Estimated by a model fitted to DFT

Compound & Space group & System & Functional & Remark & Result \\
\hline
wurtzite zinc oxide & - & lithium-cobalt pair (Li$_{\mathrm{Zn}}$–Co$_{\mathrm{i}}$) & ML-estimated HSE06 & shallow levels aren't counted & donor ionization energy (+/0) 0.56 eV \\
cubic scandia & Ia$\bar{3}$ & aluminum on the scandium site complexed with vanadium in an interstitial position & ML-HSE06 & - & pairing energy (Al$_{\mathrm{Sc}}$′ + vanadium$_{\mathrm{i}}$′ → (Al$_{\mathrm{Sc}}$–vanadium$_{\mathrm{i}}$)′′, isolated defects minus complex) 0.68 eV \\
monoclinic hafnia & - & nitrogen-tin pair (N$_{\mathrm{O}}$–Sn$_{\mathrm{Hf}}$) & ML-HSE06 & - & pairing energy (N$_{\mathrm{O}}$′ + Sn$_{\mathrm{Hf}}$′′ → (N$_{\mathrm{O}}$–Sn$_{\mathrm{Hf}}$)′′′, isolated defects minus complex) -0.6 eV \\
rhodium metal & Fm$\bar{3}$m & arsenic–vacancy pair moving on the rhodium sublattice, fcc & ML-r2SCAN & - & migration barrier 1.44 eV \\
rock-salt magnesium oxide & - & boron-sulfur pair (B$_{\mathrm{Mg}}$–S$_{\mathrm{O}}$) & estimated HSE06 & - & pairing energy (E$_{F}$ at the CBM, isolated defects minus complex) 1.7 eV \\
2H-MoS2 & P63/mmc & Al on Mo's site next to Cl on S's site & ML-predicted HSE06 & - & pairing energy (Al$_{\mathrm{Mo}}$′′ + Cl$_{\mathrm{S}}^{•}$ → (Al$_{\mathrm{Mo}}$–Cl$_{\mathrm{S}}$)′, isolated defects minus complex) 1.52 eV \\
wurtzite gallium nitride & - & yttrium-zinc pair (Y$_{\mathrm{Ga}}$–Zn$_{\mathrm{Ga}}$) & ML-predicted HSE06 & shallow levels aren't counted & acceptor ionization energy (0/-) 0.4 eV \\
α-aluminum oxide & - & hafnium-niobium pair (Hf$_{\mathrm{Al}}$–Nb$_{\mathrm{Al}}$) & ML-HSE06 & shallow levels aren't counted & donor ionization energy (+/0) 2.04 eV \\
gallium antimonide & F$\bar{4}$3m & interstitial zirconium (Zr$_{\mathrm{i}}$) diffusion, zinc-blende, q=+1 & surrogate r2SCAN & - & migration barrier 1.7 eV \\
zinc selenide & F$\bar{4}$3m & fluorine–vacancy pair moving on the selenium sublattice, zinc-blende, q=+1 & ML-HSE06 & - & migration barrier 2.33 eV \\
4H-silicon carbide & P6$_{3}$mc & arsenic-zinc pair (As$_{\mathrm{Si}}$–Zn$_{\mathrm{Si}}$) & surrogate HSE06 & - & pairing energy (As$_{\mathrm{Si}}^{•}$ + Zn$_{\mathrm{Si}}$′ → (As$_{\mathrm{Si}}$–Zn$_{\mathrm{Si}}$)$^{×}$, isolated defects minus complex) 0.55 eV \\
c-silicon & - & potassium-fluorine pair (K$_{\mathrm{Si}}$–F$_{\mathrm{i}}$) & surrogate HSE06 & - & pairing energy (K$_{\mathrm{Si}}^{×}$ + F$_{\mathrm{i}}^{•}$ → (K$_{\mathrm{Si}}$–F$_{\mathrm{i}}$)$^{•}$, isolated defects minus complex) 1.52 eV \\
indium(III) oxide & Ia$\bar{3}$ & interstitial tantalum (Ta$_{\mathrm{i}}$) diffusion, bixbyite, q=+2 & estimated r2SCAN & - & migration barrier 1.84 eV \\
h-boron nitride & P6$_{3}$/mmc & carbon-antimony pair (C$_{\mathrm{N}}$–Sb$_{\mathrm{B}}$) & ML-HSE06 & - & pairing energy (C$_{\mathrm{N}}^{×}$ + Sb$_{\mathrm{B}}^{•}$ → (C$_{\mathrm{N}}$–Sb$_{\mathrm{B}}$)$^{•}$, isolated defects minus complex) 3.52 eV \\
alpha-calcium fluoride & - & oxygen-phosphorus pair (O$_{\mathrm{F}}$–P$_{\mathrm{F}}$) & estimated HSE06 & shallow levels aren't counted & ε(2+/+) − E$_{v}$ 3.72 eV \\
hexagonal germania & - & fluorine-potassium pair (F$_{\mathrm{O}}$–K$_{\mathrm{i}}$) & ML-HSE06 & - & pairing energy (F$_{\mathrm{O}}$′ + K$_{\mathrm{i}}^{•}$ → (F$_{\mathrm{O}}$–K$_{\mathrm{i}}$)$^{×}$, isolated defects minus complex) 1.5 eV \\
β-Ga2O3 & C2/m & interstitial Ni next to interstitial Ni & estimated HSE06 & shallow levels aren't counted & donor ionization energy (+/0) 0.92 eV \\
beta-silicon nitride & - & carbon-sodium pair (C$_{\mathrm{Si}}$–Na$_{\mathrm{Si}}$) & ML-predicted HSE06 & shallow levels aren't counted & E$_{c}$ − ε(3-/5-) 0.43 eV \\
carbon & Fd$\bar{3}$m & interstitial copper (Cu$_{\mathrm{i}}$) diffusion, diamond-cubic, q=+2 & surrogate r2SCAN & - & migration barrier 0.73 eV \\
cubic gallium phosphide & - & boron-carbon pair (B$_{\mathrm{Ga}}$–C$_{\mathrm{P}}$) & estimated HSE06 & - & pairing energy (neutral pair from neutral constituents, isolated defects minus complex) -0.19 eV \\
alpha-SnO & P4/nmm & C on Sn's site next to Cd on Sn's site & ML-estimated HSE06 & - & pairing energy (C$_{\mathrm{Sn}}^{••}$ + Cd$_{\mathrm{Sn}}^{×}$ → (C$_{\mathrm{Sn}}$–Cd$_{\mathrm{Sn}}$)$^{••}$, isolated defects minus complex) 0.56 eV \\
HfZrO4 & Pc & C on Hf's site next to Si on Zr's site, an ordered alloy & ML-HSE06 & shallow levels aren't counted & E$_{c}$ − ε(2+/+) 4.75 eV \\
2H-tungsten disulfide & P6$_{3}$/mmc & magnesium-tellurium pair (Mg$_{\mathrm{W}}$–Te$_{\mathrm{S}}$) & surrogate HSE06 & shallow levels aren't counted & acceptor ionization energy (0/-) 0.55 eV \\
IGZO & P2/m & barium-sodium pair (Ba$_{\mathrm{In}}$–Na$_{\mathrm{Zn}}$), ordered alloy & ML-HSE06 & shallow levels aren't counted & acceptor ionization energy (0/-) 0.84 eV \\